compound & symmetry & system & method & remark & result \\
\hline
amorphous Si42B39Zr19 oxide & - & - & ML-r2SCAN+rVV10 & a learned potential made the glass & formation energy -2.92 eV/atom \\
Pb solute in Ir at 600 K & - & - & ML-DFT (r2SCAN) & - & Gibbs free energy of grain boundary segregation -1.31 eV \\
Zn₃In₂Se₆ & R3 & - & ML-DD-RSH-CAM with spin-orbit coupling & - & estimated band gap Eg 2.24 eV \\
La₃Ni₄Ge₄ & Immm & - & ML-DFT (r2SCAN) & - & G-modulus 37.4 GPa \\
La₂Rh₂Cr₁₅ & R3̄m & - & ML-DFT (r2SCAN) & - & formation energy from the elements 0.09 eV/atom \\
LiCa6ScO8 & Fm-3m & - & ML-DFT (r2SCAN) & - & incompressibility 114 GPa \\
Ba₆TiCd₆ReO₁₆ & P2 & - & ML-r2SCAN+rVV10 & - & incompressibility 111 GPa \\
KZn₄ScO₆ & R3̄m & F on the O site & ML-r2SCAN+rVV10 with HSE06 band edges & further charges may be stable & (+/0) CTL above the VBM 3.50 eV \\
TlCuYO₃ & Cmcm & - & ML-DFT (r2SCAN) & - & incompressibility 66 GPa \\
AcSbTe3 & P2/m & - & ML-r2SCAN+rVV10 & without LO-TO splitting & highest optical phonon frequency at Γ 152 cm⁻¹ \\
titanium(II) hydride & R3̄m & - & ML-DFT (r2SCAN) & - & resistivity ρ at 300 K 22.0 μΩ-cm \\
Ho₃Al₂Ti₉ & Immm & neutral vacant Al site, Al-rich chemical potentials & ML-DFT (r2SCAN) & - & formation energy 3.05 eV \\
CsCuTiSeS₂ & C222₁ & - & ML-r2SCAN+rVV10 & - & estimated band gap Eg 1.28 eV \\
HgMn₂F₁₂ & P4̄m2 & - & ML-r2SCAN+rVV10 & - & hole mass 8.1 m₀ \\
Na₂CaHg₃GeO₆ & P1̄ & - & ML-r2SCANh & without LO-TO splitting & highest optical phonon frequency at Γ 763 cm⁻¹ \\
Sr2Ta6O15(TeO3)2 & C2/m & (100) surface & ML-DFT (r2SCAN) & - & specific surface energy 0.84 J m⁻² \\
Rb2In2As3 & C2/m & - & ML-r2SCAN+rVV10 & - & formation energy from the elements -0.52 eV/atom \\
MgSe/In0.125Ga0.875As0.25P0.75 on InP(110) & - & - & ML-HSE06+SOC & this method failed a lab check & VBO (MgSe − In₀.₁₂₅Ga₀.₈₇₅As₀.₂₅P₀.₇₅) -1.74 eV \\
cubic CaO(100)/cubic ScPtSb(110) heterostructure & - & - & ML-r2SCAN+rVV10 with HSE06 band edges & - & VBO (CaO − ScPtSb) -3.48 eV \\
Sr₄Cu₂O₇ & Cmmm & interstitial H atom & ML-hybrid DFT (HSE06) & further charges may be stable & (0/−) CTL above the VBM 1.83 eV \\
LaY4Se5 & R-3m & - & ML-DFT (r2SCAN) & - & Drude plasma frequency calculated with r2SCAN 5.13 eV \\
Ba₆ZrGeO₉ & I4/mmm & - & ML-DFT (r2SCAN) & - & hole mass 0.86 m₀ \\
ZnₓMg₁₋ₓSe (x = 0.5625)/ZnₓMg₁₋ₓSe (x = 0.6875) heterojunction grown on ZnTe(001) & - & - & ML-HSE06+SOC & this method failed a lab check & CBO (Zn₀.₆₈₇₅Mg₀.₃₁₂₅Se − Zn₀.₅₆₂₅Mg₀.₄₃₇₅Se) -0.08 eV \\
Mg₂Sn₂AsP₃ & C2 & (111̄) facet, from the bulk band edges & ML-DFT (r2SCAN) & - & ionization energy 5.42 eV \\
Ca₀.₅₈Si₀.₄₂Ox glass & - & - & ML-DFT (r2SCAN) & a learned potential made the glass & low-frequency dielectric constant 9.7 \\
Cs₄BeAg₃Br₇ & P6₃/m & - & ML-r2SCAN+rVV10 and PBEsol & - & ion-clamped dielectric constant 3.56 \\
CuMg2InS4 & I-42m & F on S's site, in the growth that favours it most & ML-r2SCAN with HSE06 band edges & further charges may be stable & defect formation energy at mid-gap 1.44 eV \\
Bi2(GeO3)3 & P21/c & N on O's site & ML-r2SCAN with HSE06 band edges & further charges may be stable & (0/−) CTL above the VBM 1.60 eV \\
Ta₂Ir₂SnGe & Pm & - & ML-r2SCAN+rVV10 & - & estimated band gap Eg 1.10 eV \\
Mg8V2Zn5Te14Se & P21/c & - & ML-r2SCAN+rVV10 & - & incompressibility 44.4 GPa \\
chalcopyrite GaInAs₂ & - & Mg on the Ga site, at the allowed chemical potentials that minimize its formation energy & ML-r2SCAN with HSE06 band edges & further charges may be stable & defect formation energy at mid-gap 0.41 eV \\
KTaTeO₆ & R3 & - & ML-DFT (r2SCAN) & - & static dielectric constant κ 14.0 \\